Approximate values: calculated results with some random noise added.

Within the approximate HSE06 approximation, the segregation energy relative to bulk germanium for F as an interstitial at the interface of Ge on Si(111) (1.95×10¹⁴ per cm²) (remark: another sort of site lies lower) takes the value 0.0 eV.
Evaluating the trap level Et − Ev (−/3−) for a complex of a missing Sb atom and an interstitial H atom in cubic GaSb (remark: v_Sb–H_i(-1) can rearrange into a lower defect; v_Sb–H_i(-3) can rearrange into a lower defect; v_Sb–H_i can rearrange into a lower defect; at or just beyond a band edge in HSE06) with approximate HSE06 gives about 0.45 eV.
With the approximate r2SCAN functional, the association energy ((Mg_Ga–Si_Ga) (q = +1) formed from Mg_Ga (q = 0) + Si_Ga (q = +1), positive means attraction) for a complex of Ga-site Mg and Ga-site Si in monoclinic Ga2O3 works out to 0.47 eV.
With approximate HSE06, the trap depth Ec − Et (2+/+) for a complex of O-site C and Si-site Hf in α-quartz SiO2 (remark: C_O–Hf_Si(+2) may not be converged; C_O–Hf_Si(+1) may not be converged; the host may rearrange around C_O–Hf_Si(+1); the host may rearrange around C_O–Hf_Si(+2)) is about 5.63 eV.
Approximate r2SCAN predicts the metastable trap level Et − Ev (0/−) for a complex of Ga-site Li and a missing N atom in hexagonal GaN to be about 0.7 eV.
